{"formula": "orthorhombic Sb2Se3(100) contacted by hexagonal Hf(0001)", "xc": "ML-r2SCAN+rVV10 with HSE06 band edges", "remark": "this method failed a lab check", "Schottky barrier Φn [eV]": 0.57}
{"formula": "cubic LiBr(100) contacted by MAX-phase Zr2InN(0001)", "xc": "ML-r2SCAN+rVV10 with HSE06 band edges", "remark": "this method failed a lab check", "Schottky barrier Φn [eV]": 1.70}
{"formula": "monoclinic Li3TaO4(010) contacted by hexagonal Mg(0001)", "xc": "ML-r2SCAN+rVV10 with HSE06 band edges", "remark": "this method failed a lab check", "Schottky barrier Φn [eV]": 1.22}
{"formula": "cubic BaZrO3(100) contacted by cubic ScSb(100)", "xc": "ML-r2SCAN+rVV10 with HSE06 band edges", "remark": "this method failed a lab check", "Schottky barrier Φn [eV]": 0.73}
{"formula": "tetragonal SnO(001) contacted by cubic ScS(100)", "xc": "ML-r2SCAN+rVV10 with HSE06 band edges", "remark": "this method failed a lab check", "Schottky barrier Φn [eV]": -0.36}
{"formula": "monoclinic B4C(010) contacted by cubic ZrRu(110)", "xc": "ML-r2SCAN+rVV10 with HSE06 band edges", "remark": "this method failed a lab check", "Schottky barrier Φn [eV]": 2.29}
{"formula": "hexagonal BeO(11-20) contacted by tetragonal Ni2B(101)", "xc": "ML-r2SCAN+rVV10 with HSE06 band edges", "remark": "this method failed a lab check", "Schottky barrier Φn [eV]": 5.07}
{"formula": "rhombohedral CaPtF6(11-20) contacted by monoclinic CoGe(100), fit 2", "xc": "ML-r2SCAN+rVV10 with HSE06 band edges", "remark": "this method failed a lab check", "Schottky barrier Φn [eV]": 1.17}